Predictions of a model fitted to DFT for materials that may not exist (not simulated directly).

| formula | space group | functional | remark | maximum zone-center phonon frequency (no LO-TO splitting) [1/cm] |
|---|---|---|---|---|
| triclinic Ba$_2$Zn(PO$_4$)$_2$ | P$\bar{1}$ | ML-r2SCAN meta-GGA | without LO-TO splitting | 1125 |
| cubic Mg$_{31}$SnO$_{32}$ | Pm$\bar{3}$m | ML-PBE0 | without LO-TO splitting | 627 |
| GdBrF2 | P21/m | ML-r2SCAN meta-GGA | without LO-TO splitting | 429 |
| AlClF4 | P21/c | ML-r2SCAN meta-GGA | without LO-TO splitting | 747 |
| triclinic Sc$_3$V$_3$Zn$_4$O$_{16}$ | P1 | ML-r2SCAN meta-GGA | without LO-TO splitting | 904 |
| trigonal rubidium hexafluoroplumbate | P$\bar{3}$m1 | ML-r2SCAN0 | without LO-TO splitting | 536 |
| tetragonal RbBaBi | P4/nmm | ML-r2SCAN+rVV10 | without LO-TO splitting | 111 |
| MgCd3Te4 | P-43m | ML-HSEsol | without LO-TO splitting | 253 |